CaRu₂O₂ (space group P3̄m1) | ML-DFT (r2SCAN) | modulus of rigidity 75 GPa
38.2B₂O₃-24.4P₂O₅-37.4SiO₂ glass (mol%) | ML-r²SCAN+rVV10 (remark: a learned potential made the glass) | ΔE_form -2.53 eV atom⁻¹
VNbPdAl (space group P4mm) | ML-DFT (r2SCAN) | intraband plasma frequency 3.76 eV
C6H6S5 (space group P21/c) | ML-r²SCAN+rVV10 and HSE06 | static relative permittivity 4.28